Estimated by a model fitted to DFT

At the ML-predicted r2SCAN+rVV10 level, the Mo2N(101)/Co(0001) interface (remark: this method has passed no lab check, and failed one on pairs that react) shows a work of interfacial separation per unit area of 3.6 J/m². At the ML-predicted r2SCAN+rVV10 level, the PdCoO2(01−11)/TiAl(101) interface (remark: this method has passed no lab check, and failed one on pairs that react) shows a work of interfacial separation per unit area of 4.6 J/m². According to ML-predicted r2SCAN+rVV10, CsCl-type ErMg(111) on a corundum-type Mg4Nb2O9(0001) substrate (remark: this method failed a lab check: work of separation) has an interface separation energy of 2.3 J/m². According to ML-predicted r2SCAN+rVV10, CsCl-type HoRh(110) on a cubic InSb(100) substrate (remark: this method failed a lab check: work of separation) has an interface separation energy of 1.9 J/m².